Compound; Symmetry; Case; Theory; Remark; Result
Ba4PdO6; R-3c; -; ML-DFT (r2SCAN); -; estimated band gap volume deformation potential -0.30 eV
LaAg2Zn4; I4/mmm; -; ML-DFT (r2SCAN); -; plasmonic figure of merit −ε′/ε″ at 633 nm 0.19
Sr4BaMg; P4/mmm; -; ML-DFT (r2SCAN); -; reflectance at the local minimum of the reflection spectrum 42.4 %
Cs3PaO8; I-42m; -; ML-r2SCAN+rVV10 shifted to the HSE06 gap; -; static index of refraction (electronic only) 1.73
SrPt(BO3)2(01-12) surface; R-3; from the bulk band edges; ML-DFT (r2SCAN); -; CBM depth below vacuum 3.75 eV
Y6Cu5Al; Cmmm; -; ML-DFT (r2SCAN); probably metallic, and in good metals electrons carry most of the heat; minimum phonon thermal conductivity 0.683 W/(m·K)
amorphous Al62H38 at 2.145 g/cm³; -; -; ML-r2SCAN with HSE06's shift; "a learned potential made the glass; this method failed a lab check"; n(633 nm) 3.10
ordered SnSe0.25S0.75; P-421m; evaluated at temperature T = 300 K; ML-r2SCAN+rVV10; -; median group velocity of heat-carrying phonons 1.55 km s⁻¹